# Values estimated by a neural network for materials that may not exist (not simulated directly)

Ni with Cd in solid solution (400 K) by ML-DFT (r2SCAN) -> free energy change per solute atom on segregation from the bulk to grain boundaries -0.7 eV
O in hcp Co at 650 K by ML-DFT (r2SCAN) -> free energy change per solute atom on segregation from the bulk to grain boundaries -0.9 eV